These calculated values have been blurred a little, so none is exact

approximate HSE gives a Si atom occupying a Hf lattice site complexed with a La atom occupying a Hf lattice site in HfO2 (hafnium dioxide) (space group #29) (remark: the host may rearrange around La_Hf–Si_Hf(+1)) a trap level E_t − E_v (+/0) of 0.54 eV.

approximate HSE predicts that a Li interstitial defect complexed with a N atom occupying an O lattice site in wurtzite zinc(II) oxide has a trap level E_t − E_v (+/0) of 0.9 eV.

approximate HSE predicts that Cl on C's site in 4H-SiC (space group P63mc) has a trap level E_t − E_v (3+/2+) of 1.81 eV.

approximate HSE gives a substitutional O atom complexed with a substitutional N atom in diamond (carbon) a trap level E_t − E_v (0/−) of 4.14 eV.